gallium antimonide/In<sub>0.1875</sub>Al<sub>0.75</sub>Ga<sub>0.0625</sub>As<sub>0.8125</sub>Sb<sub>0.1875</sub> (substrate: In<sub>0.5625</sub>Ga<sub>0.4375</sub>As(001)) | ML-HSE06 + SOC (remark: this method failed a lab check) | conduction band offset of In<sub>0.1875</sub>Al<sub>0.75</sub>Ga<sub>0.0625</sub>As<sub>0.8125</sub>Sb<sub>0.1875</sub> with respect to GaSb -0.05 eV
SrPdGe3 in I4mm, Pd and Ge on each other's sites, charge: 0 | ML-r2SCAN | formation energy of a pair of neighbouring anti-site defects 0.50 eV
amorphous aluminum calcium oxynitride (Al<sub>0.85</sub>Ca<sub>0.15</sub>O<sub>0.626</sub>N<sub>0.533</sub>) | ML-r2SCAN (remark: a learned potential made the glass) | ε<sub>s</sub> 10.1
Ho<sub>2</sub>TaPt<sub>9</sub> in P4/mmm, No. 123, (1 0 0) surface | ML-r2SCAN | electron work function 4.59 eV
CdH<sub>2</sub>As<sub>2</sub>O<sub>6</sub>·4H<sub>2</sub>O in P-1, No. 2 | ML-r2SCAN+rVV10 (remark: without LO-TO splitting) | highest-frequency Γ mode without LO–TO splitting 3676 1/cm
Co<sub>2</sub>Si<sub>2</sub>Ni<sub>10</sub>Ir<sub>5</sub> in Amm2, No. 38 | ML-r2SCAN | room-temperature resistivity 36.1 μΩ-cm
Zr3Nb10Ga2Si3N in Cmmm, (100) surface | ML-r2SCAN | electron work function 3.99 eV
Zr<sub>5</sub>Al<sub>3</sub>S in P6<sub>3</sub>/mcm, No. 193 | ML-r2SCAN | predicted bandgap energy 0.00 eV